a-Ti0.63Te0.37Ox / ML-r²SCAN+rVV10 (remark: a learned potential made the glass) / Young's modulus: 76 GPa
a-BCH (atomic ratio B:C:H = 10:62:28, ρ = 2.242 g/cm³) / ML-r²SCAN+rVV10 (remark: a learned potential made the glass) / Young's modulus: 267 GPa
a-Hf0.74Te0.15Zr0.11Ox / ML-r²SCAN+rVV10 (remark: a learned potential made the glass) / Young's modulus: 124 GPa
amorphous Si40Y34Al26 oxynitride with 31% N / ML-r²SCAN+rVV10 (remark: a learned potential made the glass) / Young's modulus: 128 GPa
a-Se0.49Te0.39As0.12 / ML-r²SCAN+rVV10 (remark: a learned potential made the glass) / Young's modulus: 16.2 GPa
amorphous Ga72Ti15Bi9Si4 oxide / ML-r²SCAN+rVV10 (remark: a learned potential made the glass) / Young's modulus: 99 GPa
amorphous silicon aluminum oxynitride (Si0.88Al0.12O1.411N0.353) / ML-r²SCAN+rVV10 (remark: a learned potential made the glass) / Young's modulus: 104 GPa
amorphous magnesium silicon oxynitride (Mg0.67Si0.33O0.61N0.48) / ML-r²SCAN+rVV10 (remark: a learned potential made the glass) / Young's modulus: 144 GPa
a-Zr0.77Si0.14Nb0.09Ox / ML-r²SCAN+rVV10 (remark: a learned potential made the glass) / Young's modulus: 123 GPa
amorphous Zn55Ge24Ga13Zr8 oxide / ML-r²SCAN+rVV10 (remark: a learned potential made the glass) / Young's modulus: 91 GPa
amorphous Sb56In31Zn13 oxide / ML-r²SCAN+rVV10 (remark: a learned potential made the glass) / Young's modulus: 101 GPa
amorphous titanium sodium oxynitride (Ti0.86Na0.14O0.895N0.597) / ML-r²SCAN+rVV10 (remark: a learned potential made the glass) / Young's modulus: 136 GPa